# Output of a DFT surrogate

Calculations on LaI2Br [P-1] with ML-r2SCAN+rVV10 yield a G of 7 GPa.
Calculations on Pd3TaO [Pm-3m] with ML-r2SCAN yield a G of 40 GPa.